Surrogate-model predictions

| crystal | symmetry | case | theory | remark | result |
|---|---|---|---|---|---|
| TiO2 | P42/mnm | F migration by the interstitial mechanism, rutile, charge +1 | ML-r²SCAN | - | migration barrier 1.54 eV |
| Si | - | Liᵢ-Siᵢ complex | ML-predicted HSE06 | shallow levels aren't counted | transition level above valence band (+1/0) 0.6 eV |